These calculated values have been blurred a little, so none is exact

Formula & Space group & System & Theory & Remark & Transition level below conduction band (-2/-3) [eV] \\
\hline
hafnium oxide & Pca2$_{1}$, No. 29 & complex of Ta replacing Hf and Al replacing Hf (Ta$_\text{Hf}$–Al$_\text{Hf}$) & approximate HSE06 & some electrons of Al_Hf–Ta_Hf(-3) may be the host's own & 0.86 \\